Values estimated by a neural network for materials that may not exist (not simulated directly):

When Ac₃BiS₃ (Cc) is calculated with ML-r²SCAN+rVV10 and HSE06, the static k value is 20.4. When the (131) face of ScNi₄ (C2/m) is calculated with ML-r2SCAN meta-GGA, the WF is 4.23 eV. When the (001) surface of BTaO4 (Pbcn) (from the bulk band edges) is calculated with ML-HSE06 hybrid DFT, the ionisation energy is 9.25 eV. We ran ML-r2SCAN meta-GGA on SmSc₄N₅ (R-3m) and found that its compression modulus is 197 GPa. We ran ML-HSE06 on a learned potential's paths on O vacancy migration in Li₂Zn₄O₅ (I-4) (ion charge: -2, path: the easiest) and found that its E_m is 1.35 eV. We ran ML-r2SCAN meta-GGA on Ba2NpTaN6 (C2/m) and found that its estimated electronic band gap is 0.42 eV. When the monolayer bismuth oxybromide/nickel (111) interface is calculated with ML-r²SCAN+rVV10 with HSE06 band edges (remark: this method failed a lab check), the Schottky barrier height for electrons is -0.49 eV. When Cu3Ga4PS6 (R3) is calculated with ML-r2SCAN meta-GGA, the E_form is -0.67 eV atom⁻¹.